{"formula": "CaMoO4(001) [I41/a] covered by Hf3AlN(001) [Cmcm]", "xc": "ML-r2SCAN+rVV10 with HSE06 band edges", "remark": "this method failed a lab check", "electron barrier [eV]": 0.37}
{"formula": "CuAlS2(101) [I-42d] covered by Pt(111) [Fm-3m]", "xc": "ML-r2SCAN+rVV10 with HSE06 band edges", "remark": "this method failed a lab check", "electron barrier [eV]": 2.00}
{"formula": "AlAs(100) [F-43m] covered by CrB4(001) [Pnnm], coincidence cell 3", "xc": "ML-r2SCAN+rVV10 with HSE06 band edges", "remark": "this method failed a lab check", "electron barrier [eV]": 1.19}
{"formula": "GeAsSe(001) [Pnna] covered by PtTe(0001) [R-3m]", "xc": "ML-r2SCAN+rVV10 with HSE06 band edges", "remark": "this method failed a lab check", "electron barrier [eV]": 1.00}
{"formula": "Pnma PtSi(011) on P-4m2 Ga2AsP(100) [zincblende (110)], fit 2", "xc": "ML-r2SCAN+rVV10 with HSE06 band edges", "remark": "this method failed a lab check", "electron barrier [eV]": 1.18}
{"formula": "InGaN2(100) [Pmc21] [wurtzite (11-20)] covered by PtTe2(0001) [P-3m1]", "xc": "ML-r2SCAN+rVV10 with HSE06 band edges", "remark": "this method failed a lab check", "electron barrier [eV]": 0.45}
{"formula": "Cmcm Nb2B3(111) on P42/mnm MgF2(100)", "xc": "ML-r2SCAN+rVV10 with HSE06 band edges", "remark": "this method failed a lab check", "electron barrier [eV]": 2.56}
{"formula": "P21/c MoO2(10-1) on I4/mmm Ba3In2O6(001)", "xc": "ML-r2SCAN+rVV10 with HSE06 band edges", "remark": "this method failed a lab check", "electron barrier [eV]": 0.32}
{"formula": "SrO(100) [Fm-3m] covered by WN(10-10) [P-6m2]", "xc": "ML-r2SCAN+rVV10 with HSE06 band edges", "remark": "this method failed a lab check", "electron barrier [eV]": 3.20}
{"formula": "Y2SiO5(10-1) [C2/c] covered by Rh(100) [Fm-3m]", "xc": "ML-r2SCAN+rVV10 with HSE06 band edges", "remark": "this method failed a lab check", "electron barrier [eV]": 2.85}
{"formula": "HgCdTe2(001) [P-4m2] [zincblende (100)] covered by Dy(0001) [P63/mmc]", "xc": "ML-r2SCAN+rVV10 with HSE06 band edges", "remark": "this method failed a lab check; 4f levels left out", "electron barrier [eV]": -0.34}
{"formula": "Im-3m Fe(110) on P-1 CaGe2O5(100)", "xc": "ML-r2SCAN+rVV10 with HSE06 band edges", "remark": "this method failed a lab check", "electron barrier [eV]": 0.91}